Machine-learning estimates, not calculations

Within ML-estimated r2SCAN+rVV10, the trigonal Sc2C(01-11)/orthorhombic HfSi(210) interface is found to have a work of separation of 2.18 J/m². Within ML-estimated r2SCAN+rVV10, the orthorhombic LaScO3(001)/cubic K2SiF6(110) interface is found to have a work of separation of 0.59 J/m². the α-ThSiO4(110)/tetragonal RbN3(101) interface was studied in ML-estimated r2SCAN+rVV10, where its work of separation equals 0.8 J/m². Within ML-estimated r2SCAN+rVV10, fluorite-structured ThO2(110) covered by Mo(110) (remark: this method failed a lab check: a work of adhesion's change between two substrates) is found to have a work of separation of 1.36 J/m².